Estimates for ideal, clean interfaces

ThN(111) deposited on PdCu3(110) was studied in ML-predicted r2SCAN+rVV10, where its work per unit area to separate the interface into two free surfaces equals 3.65 J m-2.